Estimates, from a fitted model

# ML-estimated band gap [eV]
SbOP, 1.79
Sn0.6Pb2.4O4, 2.54
Bi$_4$La$_2$Ba$_3$O$_{12}$, 2.72
Ru$_3$SnI$_2$Br$_9$, 1.11
CuCdCsSe3 (F-43m), 1.04
ScTlSe$_{1.8}$O$_{0.2}$, 1.05
Cd$_3$Li$_3$Na$_6$As$_5$, 0.97
Ga$_3$Be$_6$Sb$_7$, 0.79
Ga1.3Sb0.7Se0.3, 0.73
Ga$_2$Te$_{0.9}$S$_{2.1}$, 2.51
CsDyZnTe2.4Se0.6, 1.79
YB(SbO4)2, 3.63
Zn$_{0.85}$Hg$_{0.15}$Sc$_2$S$_4$, 1.94
Sb0.7Bi0.3SeI (Pnma), 1.45
CsBaAsO$_4$, 5.32
Al$_{0.3}$Ga$_{2.7}$Fe, 0.39
Ne$_{0.8}$Pd$_{0.2}$, 9.55
TlBiP1.95Ta0.05S6, 1.81
Pr(SnO2)2, 2.39
CsCe$_2$Se$_4$Ag (Cmcm, No. 63), 1.65
VNb$_3$F$_{20}$, 4.50
CsDyZnSe2.9S0.1, 2.47
Y$_2$CaSe$_4$, 2.38
Ag3As0.06Sb0.94S3, 1.94
LiGaO$_{1.98}$S$_{0.02}$, 5.49
Sn$_{0.9}$Ge$_{0.1}$Se, 0.84
NaBaSbS$_4$, 2.61
PbBi$_{0.16}$Sb$_{1.84}$Te$_4$, 0.24
Y$_{0.5}$Nd$_{0.5}$MnO$_3$, 1.20
Ag$_{10}$K$_6$Te$_7$Cl$_{20}$, 2.50
Ce$_{0.2}$La$_{0.8}$Ca$_2$H$_7$Mn, 1.59
Cu$_{1.92}$O$_{0.99}$N$_{0.0873}$S$_{0.0027}$, 2.45